Neural-network predictions for known or invented materials (not calculations)

We ran ML-r2SCAN with HSE06 band edges on a plutonium-on-silver substitution in Ag2PO2(AsO4) (space group P-1) (at the chemical potential limit most favorable to the defect) (remark: further charges may be stable) and found that its formation energy with Fermi level in mid gap is 2.50 eV. When Sr vacancy in Sr2(Se2O5)(SeO3) (space group P-1) (in the growth that favours it most) is calculated with ML-r2SCAN with HSE06 band edges (remark: further charges may be stable), the formation energy with Fermi level in mid gap is 1.45 eV. When the hydrogen interstitial in Mg3WO6 (space group R3) is calculated with an ML model of the study of a defect (r2SCAN, against HSE06's band edges) (remark: further charges may be stable), the defect's formation energy in mid-gap, under the growth that favours it is 0.11 eV. We ran ML-r2SCAN+rVV10 with HSE06 band edges on a chlorine-on-oxygen substitution in CuGaO2 (space group P2_1) (at the chemical potential limit most favorable to the defect) (remark: further charges may be stable) and found that its formation energy with Fermi level in mid gap is 2.10 eV. When a selenium-on-gallium antisite defect in Cs2GaAlSe4 (space group C2/c) (at the chemical potential limit most favorable to the defect) is calculated with ML-r2SCAN+rVV10 with HSE06 band edges (remark: further charges may be stable), the formation energy with Fermi level in mid gap is 1.10 eV. When Al on Hf's site in Hf7TiO16 (space group P1) (in the growth that favours it most) is calculated with ML-r2SCAN with HSE06 band edges (remark: further charges may be stable), the formation energy with Fermi level in mid gap is 1.14 eV. When an aluminum-on-silicon substitution in Cu2ZnSiTe4 (space group I-42m) (at the chemical potential limit most favorable to the defect) is calculated with ML-r2SCAN+rVV10 with HSE06 band edges (remark: further charges may be stable), the formation energy with Fermi level in mid gap is -0.10 eV. When the lithium interstitial in PrSF (space group P4/nmm) is calculated with an ML model of the study of a defect (r2SCAN+rVV10, against HSE06's band edges) (remark: further charges may be stable), the defect's formation energy in mid-gap, under the growth that favours it is 0.05 eV. We ran ML-r2SCAN with HSE06 band edges on Tm on Ga's site in MgGa2SiAs4 (space group I-42m) (in the growth that favours it most) (remark: further charges may be stable) and found that its formation energy with Fermi level in mid gap is 1.84 eV. When a chlorine-on-oxygen substitution in Y2(SiO3)3 (space group I2_13) (at the chemical potential limit most favorable to the defect) is calculated with ML-r2SCAN with HSE06 band edges (remark: further charges may be stable), the formation energy with Fermi level in mid gap is 1.16 eV. When a lead-on-titanium antisite defect in TiPb2O4 (space group P4_2/mbc) (at the chemical potential limit most favorable to the defect) is calculated with ML-r2SCAN with HSE06 band edges (remark: further charges may be stable), the formation energy with Fermi level in mid gap is 1.07 eV. When a nitrogen-on-selenium substitution in BaSe (space group R3m) (at the chemical potential limit most favorable to the defect) is calculated with ML-r2SCAN+rVV10 with HSE06 band edges (remark: further charges may be stable), the formation energy with Fermi level in mid gap is 1.90 eV. We ran an ML model of the study of a defect (r2SCAN+rVV10, against HSE06's band edges) on the hydrogen interstitial in PdSiS (space group Pca2_1) (remark: further charges may be stable) and found that its defect's formation energy in mid-gap, under the growth that favours it is 1.21 eV. When an arsenic-on-silicon substitution in NiSi64 (space group R-3m) is calculated with an ML model of the study of a defect (r2SCAN, against HSE06's band edges) (remark: further charges may be stable), the defect's formation energy in mid-gap, under the growth that favours it is 0.45 eV. When a tantalum-on-yttrium substitution in YBiSiO5 (space group Pbca) (at the chemical potential limit most favorable to the defect) is calculated with ML-r2SCAN with HSE06 band edges (remark: further charges may be stable), the formation energy with Fermi level in mid gap is 0.98 eV. We ran ML-r2SCAN with HSE06 band edges on a magnesium-on-gallium substitution in Ga2AsP (space group R3m) (at the chemical potential limit most favorable to the defect) (remark: further charges may be stable) and found that its formation energy with Fermi level in mid gap is 0.26 eV. We ran ML-r2SCAN with HSE06 band edges on a vanadium-on-niobium substitution in Nb2O5 (space group C2/c) (at the chemical potential limit most favorable to the defect) (remark: further charges may be stable) and found that its formation energy with Fermi level in mid gap is 0.37 eV. When a zirconium-on-scandium substitution in CuScS2 (space group P3m1) (at the chemical potential limit most favorable to the defect) is calculated with ML-r2SCAN with HSE06 band edges (remark: further charges may be stable), the formation energy with Fermi level in mid gap is 0.42 eV. When Cl on O's site in SrIn2O4 (space group Pnma) (in the growth that favours it most) is calculated with ML-r2SCAN with HSE06 band edges (remark: further charges may be stable), the formation energy with Fermi level in mid gap is 1.07 eV. We ran ML-r2SCAN+rVV10 with HSE06 band edges on an arsenic-on-aluminum antisite defect in Al2AsP (space group P-4m2) (at the chemical potential limit most favorable to the defect) (remark: further charges may be stable) and found that its formation energy with Fermi level in mid gap is 1.55 eV. We ran ML-r2SCAN with HSE06 band edges on a zirconium-on-yttrium substitution in YVO4 (space group R3) (at the chemical potential limit most favorable to the defect) (remark: further charges may be stable) and found that its formation energy with Fermi level in mid gap is -0.52 eV. When a fluorine-on-selenium substitution in Tl3GePSe7 (space group P-1) (at the chemical potential limit most favorable to the defect) is calculated with ML-r2SCAN+rVV10 with HSE06 band edges (remark: further charges may be stable), the formation energy with Fermi level in mid gap is 0.84 eV. We ran ML-r2SCAN+rVV10 with HSE06 band edges on an aluminum-on-tin substitution in Bi3InSn2Se8 (space group C2/m) (at the chemical potential limit most favorable to the defect) (remark: further charges may be stable) and found that its formation energy with Fermi level in mid gap is 0.56 eV. We ran an ML model of the study of a defect (r2SCAN+rVV10, against HSE06's band edges) on a nitrogen-on-selenium substitution in Ge4SeS3 (space group P-1) (remark: further charges may be stable) and found that its defect's formation energy in mid-gap, under the growth that favours it is 1.60 eV.